Neural-network predictions for materials that may not exist (not first-principles results).

We ran ML-r²SCAN+rVV10 with HSE06 band edges on ML MoSSe (S side down) on a Mo(110) electrode (remark: this method failed a lab check) and found that its electron injection barrier is 0.6 eV.

When ML ZrNCl on a TaN(110) electrode is calculated with ML-r²SCAN+rVV10 with HSE06 band edges (remark: this method failed a lab check), the electron injection barrier is -0.2 eV.

When ML α-In2Se3 (octahedral In down) on a TiN(100) electrode is calculated with ML-r²SCAN+rVV10 with HSE06 band edges (remark: this method failed a lab check), the electron injection barrier is -0.6 eV.

We ran ML-r²SCAN+rVV10 with HSE06 band edges on ML MoSi2N4 on a Bi(0001) electrode (remark: this method failed a lab check) and found that its electron injection barrier is 0.3 eV.

We ran ML-r²SCAN+rVV10 with HSE06 band edges on ML Sb2Te3 on a TiN(100) electrode (remark: this method failed a lab check) and found that its electron injection barrier is -0.5 eV.

We ran ML-r²SCAN+rVV10 with HSE06 band edges on monolayer WSi2N4 on MoSi2(110) (remark: this method failed a lab check) and found that its electron injection barrier is 0.8 eV.

When ML arsenene on a W(111) electrode is calculated with ML-r²SCAN+rVV10 with HSE06 band edges (remark: this method failed a lab check), the electron injection barrier is 1.2 eV.

When monolayer ZrSe2 on Ti(0001) is calculated with ML-r²SCAN+rVV10 with HSE06 band edges (remark: this method failed a lab check), the electron injection barrier is 0.4 eV.

We ran ML-r²SCAN+rVV10 with HSE06 band edges on ML MoSSe (Se side down) on a Rh(100) electrode (remark: this method failed a lab check) and found that its electron injection barrier is 1.0 eV.

When ML PdS2 on a Sb(01-12) electrode is calculated with ML-r²SCAN+rVV10 with HSE06 band edges (remark: this method failed a lab check), the electron injection barrier is 0.5 eV.

We ran ML-r²SCAN+rVV10 with HSE06 band edges on monolayer ZrSe2 on Ta(111) (remark: this method failed a lab check) and found that its electron injection barrier is 0.4 eV.

When ML SnO on a TaS2 electrode is calculated with ML-r²SCAN+rVV10 with HSE06 band edges (remark: this method failed a lab check), the electron injection barrier is 3.3 eV.

When ML WSe2 on a HfSiS electrode is calculated with ML-r²SCAN+rVV10 with HSE06 band edges (remark: this method failed a lab check), the electron injection barrier is 1.3 eV.

We ran ML-r²SCAN+rVV10 with HSE06 band edges on ML GeS on a ZrSiTe electrode (remark: this method failed a lab check) and found that its electron injection barrier is 1.7 eV.

We ran ML-r²SCAN+rVV10 with HSE06 band edges on monolayer arsenene on Nb(100) (remark: this method failed a lab check) and found that its electron injection barrier is 1.2 eV.

When ML SnO on a HfTe2 electrode is calculated with ML-r²SCAN+rVV10 with HSE06 band edges (remark: this method failed a lab check), the electron injection barrier is 2.6 eV.

We ran ML-r²SCAN+rVV10 with HSE06 band edges on ML antimonene on a Re(10-10) electrode (remark: this method failed a lab check) and found that its electron injection barrier is 1.0 eV.

When ML SnSe2 on an AuIn2(111) electrode is calculated with ML-r²SCAN+rVV10 with HSE06 band edges (remark: this method failed a lab check), the electron injection barrier is 0.0 eV.

We ran ML-r²SCAN+rVV10 with HSE06 band edges on monolayer MoSSe (S side down) on Cd(0001) (remark: this method failed a lab check) and found that its electron injection barrier is 0.2 eV.

When monolayer GeS on NbC(100) is calculated with ML-r²SCAN+rVV10 with HSE06 band edges (remark: this method failed a lab check), the electron injection barrier is 0.6 eV.

We ran ML-r²SCAN+rVV10 with HSE06 band edges on monolayer SnSe2 on Mg(10-10) (remark: this method failed a lab check) and found that its electron injection barrier is 0.0 eV.

We ran ML-r²SCAN+rVV10 with HSE06 band edges on ML MoSSe (Se side down) on a TaN(100) electrode (remark: this method failed a lab check) and found that its electron injection barrier is 0.5 eV.

We ran ML-r²SCAN+rVV10 with HSE06 band edges on ML PtSe2 on a Cd(0001) electrode (remark: this method failed a lab check) and found that its electron injection barrier is 0.6 eV.

We ran ML-r²SCAN+rVV10 with HSE06 band edges on ML MoSSe (S side down) on a graphite electrode (remark: this method failed a lab check) and found that its electron injection barrier is 0.2 eV.

We ran ML-r²SCAN+rVV10 with HSE06 band edges on monolayer WSe2 on Ni(111) (remark: this method failed a lab check) and found that its electron injection barrier is 0.8 eV.

We ran ML-r²SCAN+rVV10 with HSE06 band edges on monolayer ZrS2 on TiTe2 (remark: this method failed a lab check) and found that its electron injection barrier is 0.3 eV.

When monolayer HfSe2 on Al(110) is calculated with ML-r²SCAN+rVV10 with HSE06 band edges (remark: this method failed a lab check), the electron injection barrier is 0.2 eV.

When ML MoTe2 on a NiSi2(111) electrode is calculated with ML-r²SCAN+rVV10 with HSE06 band edges (remark: this method failed a lab check), the electron injection barrier is 0.6 eV.

When monolayer ZrSe2 on Ir(100) is calculated with ML-r²SCAN+rVV10 with HSE06 band edges (remark: this method failed a lab check), the electron injection barrier is 0.5 eV.

We ran ML-r²SCAN+rVV10 with HSE06 band edges on ML α-In2Se3 (tetrahedral In down) on a Ni(100) electrode (remark: this method failed a lab check) and found that its electron injection barrier is 0.2 eV.

We ran ML-r²SCAN+rVV10 with HSE06 band edges on ML MoSe2 on a Pb(100) electrode (remark: this method failed a lab check) and found that its electron injection barrier is 0.5 eV.

When ML Sb2Te3 on a Td-WTe2 electrode is calculated with ML-r²SCAN+rVV10 with HSE06 band edges (remark: this method failed a lab check), the electron injection barrier is 0.3 eV.